monoclinic C10H10O6 [No. 15], O vacancy (V_O)
functional: ML-r2SCAN+rVV10 with HSE06 band edges
remark: further charges may be stable
trap level E_t − E_v (0/1+): 0.7 eV

orthorhombic C9H12N4S2 [No. 43]
functional: ML-r2SCAN+rVV10
hole eff. mass: 8 m_0

orthorhombic Al7As5Se3 [No. 26]
functional: ML-r2SCAN+rVV10
enthalpy of formation: -0.7 eV atom⁻¹

triclinic Bi6MgO12 [No. 1]
functional: ML-r2SCAN, without spin-orbit coupling, over all directions
average electron effective mass: 1.8 m_0

monoclinic Ba2Pd(SO4)2 [No. 12]
functional: ML-r2SCAN
average electron effective mass: 3 m_0

hexagonal Cu2BiGa [No. 187]
functional: ML-r2SCAN
enthalpy of formation: 0.1 eV atom⁻¹

BiSbS3 [C2/m]
functional: ML-r2SCAN
hole eff. mass: 0.9 m_0

tetragonal LiY3Te4 [No. 139], (100)-oriented surface
functional: ML-r2SCAN
CH3 adsorption energy (r2SCAN): 0.5 eV

trigonal Zr3C [No. 156]
functional: ML-PBEsol
estimated bandgap: 0.0 eV

PbTiO4 [P21212], (001) surface
functional: ML-RPBE
adsorption energy of atomic hydrogen at the GGA-RPBE level: -1.7 eV

hexagonal Cu3La2N4 [No. 194]
functional: ML-r2SCAN
estimated bandgap: 0.0 eV

ReZn12 [Im-3]
functional: ML-r2SCAN
bulk modulus: 107 GPa

SrO (100) [Fm-3m]/ScAl3N4 (010) [Cm] [wurtzite (11-20)] heterojunction
functional: ML-r2SCAN+rVV10 with HSE06 band edges
E_v(SrO) - E_v(ScAl3N4): -1.2 eV

YLuO3/Ba0.5Pb0.5ZrO3 on BaTiO3(001)
functional: an ML model of a dielectric-dependent hybrid + SOC
remark: this method failed a lab check
E_c(Ba0.5Pb0.5ZrO3) - E_c(YLuO3): -2.3 eV

amorphous Al0.9Ta0.1O1.6/ML WSe2 heterojunction
functional: ML-r2SCAN with hybrid band edges
remark: a learned potential made the glass; this method failed a lab check
E_c(Al0.9Ta0.1O1.6) - E_c(WSe2): 1.4 eV

a-S38Ga27As19Ge16
functional: ML-r2SCAN
remark: a learned potential made the glass
zero-frequency dielectric constant: 14

HfTiP2 [P63/mmc], (11-28) surface
functional: ML-r2SCAN
workfunction: 3.8 eV

tetragonal ScZr3Pd4Pt8 [No. 139]
functional: ML-r2SCAN
enthalpy of formation: -1.0 eV atom⁻¹

LaY(BH4)6 [Fm-3], at 300 K
functional: ML-r2SCAN
k_L (no isotope scattering): 1.6 W m-1 K-1

cubic Ba4Ce2TlCuF21 [No. 225]
functional: ML-r2SCAN
remark: without LO-TO splitting
highest optical phonon frequency at Γ: 513 cm⁻¹

tetragonal CaTe4 [No. 124]
functional: ML-PBEsol + SOC
electron-phonon resistivity at 300 K: 69 micro-ohm cm

Al0.0625Ga0.9375As0.4375Sb0.5625/In0.125Al0.8125Ga0.0625As on InP(001)
functional: ML-HSE06 + SOC
remark: this method failed a lab check
E_c(In0.125Al0.8125Ga0.0625As) - E_c(Al0.0625Ga0.9375As0.4375Sb0.5625): 0.1 eV

BiZn2VS6 [P-1]
functional: ML-r2SCAN
electronic contribution to the dielectric constant: 9

orthorhombic Sc12CrFe5Te4Rh12 [No. 74]
functional: ML-r2SCAN
estimated bandgap: 0.0 eV

orthorhombic AcOSe [No. 64]
functional: ML-HSE06
electronic contribution to the dielectric constant: 5.6

a-Hf0.52Mg0.33Zr0.15O1.04N0.42
functional: ML-r2SCAN with HSE06's shift
remark: a learned potential made the glass; this method failed a lab check
estimated Tauc gap: 3.7 eV

Mo (110) contact to ML ZrS3
functional: ML-r2SCAN+rVV10 with HSE06 band edges
remark: this method failed a lab check
n-type Schottky barrier: 0.0 eV

orthorhombic Ta2ZnP3 [No. 62]
functional: ML-PBEsol
bulk modulus: 161 GPa

monoclinic SrCuTaS4 [No. 11]
functional: ML-r2SCAN+rVV10
average electron effective mass: 1.5 m_0

Ba2Al2SO8 [Imm2]
functional: ML-r2SCANh
electronic contribution to the dielectric constant: 2.6

In0.6875Al0.3125P/In0.125Ga0.875P on GaAs(001)
functional: ML-HSE06 + SOC
remark: this method failed a lab check
E_c(In0.125Ga0.875P) - E_c(In0.6875Al0.3125P): -0.1 eV

monoclinic CdSbI [No. 11]
functional: ML-r2SCAN+rVV10
hole eff. mass: 0.4 m_0